Estimated by a model fitted to DFT

- orthorhombic YGe (010) on top of orthorhombic SrCaSi (001): surrogate r2SCAN+rVV10 (remark: this method failed a lab check: work of separation) work of separation 1.23 J/m²